film of Os (0001) on LiTaO$_{3}$ (10$\bar{1}$0); ML-r2SCAN+rVV10 with HSE06 band edges; electron Schottky barrier: 1.72 eV
Ni(001) on Na2O(111) (antifluorite structure); ML-r2SCAN+rVV10 with HSE06 band edges; electron Schottky barrier: 2.51 eV
Re(0001) on Ti-ended CaTiO3(010) (orthorhombic perovskite structure); ML-r2SCAN+rVV10 with HSE06 band edges; electron Schottky barrier: 0.46 eV
V(110) on Bi2O3(010) (bismite structure); ML-r2SCAN+rVV10 with HSE06 band edges; electron Schottky barrier: 0.94 eV
Pt(001) on C(110) (diamond structure); ML-r2SCAN+rVV10 with HSE06 band edges; electron Schottky barrier: 3.99 eV
film of W (110) on CaWO$_{4}$ (001); ML-r2SCAN+rVV10 with HSE06 band edges; electron Schottky barrier: 1.36 eV
film of Pb (111) on α-cristobalite-type SiO$_{2}$ (111); ML-r2SCAN+rVV10 with HSE06 band edges; electron Schottky barrier: 4.65 eV
Ir(001) on PbF2(110) (fluorite structure); ML-r2SCAN+rVV10 with HSE06 band edges; electron Schottky barrier: 2.92 eV
film of La (111) on KTaO$_{3}$ (110); ML-r2SCAN+rVV10 with HSE06 band edges; electron Schottky barrier: -0.46 eV
Re(0001) on Sr-ended SrHfO3(101) (orthorhombic perovskite structure); ML-r2SCAN+rVV10 with HSE06 band edges; electron Schottky barrier: 2.35 eV
film of Ta (110) on BaF$_{2}$ (111); ML-r2SCAN+rVV10 with HSE06 band edges; electron Schottky barrier: 2.36 eV
film of Rh (111) on Hf-terminated SrHfO$_{3}$ (010); ML-r2SCAN+rVV10 with HSE06 band edges; electron Schottky barrier: 2.93 eV
film of AgMg (110) on WO$_{3}$ (001); ML-r2SCAN+rVV10 with HSE06 band edges; electron Schottky barrier: 0.10 eV
film of La (111) on La-terminated La$_{2}$SiO$_{5}$ (010); ML-r2SCAN+rVV10 with HSE06 band edges; electron Schottky barrier: 1.35 eV
CuPd(110) on LaScO3(001) (orthorhombic perovskite structure); ML-r2SCAN+rVV10 with HSE06 band edges; electron Schottky barrier: 2.93 eV
CoAl(110) on Sr2TiO4(001) (K2NiF4 structure); ML-r2SCAN+rVV10 with HSE06 band edges; electron Schottky barrier: 0.69 eV